Estimates, from a fitted model

For each compound: ML-estimated forbidden gap [eV]; ML-estimated highest phonon frequency [meV]; ML-estimated Debye temperature θ_D [K]; ML-estimated static dielectric constant; ML-estimated melting point [kelvin]
SrTmCuS3 2.55, 36.5, 286, 12.9, 1594
KHg0.7Zn0.3As 0.30, 25.6, 190, 14.5, 930
Cs2Sr2GaAs3 1.02, 30.2, 164, 13.4, 1274
Tl2GeSe3 1.40, 34.5, 126, 20.8, 734
Cs0.94Na0.06InSn2Se6 1.89, 32.9, 155, 12.5, 986
Ti0.95Ru0.05V2O7 2.03, 123, 435, 22.1, 1443
NiBr1.5Cl0.5 2.78, 39.3, 175, 5.4, 904
Ag2TiH2(SO3)2 2.73, 232, 284, 13.1, 732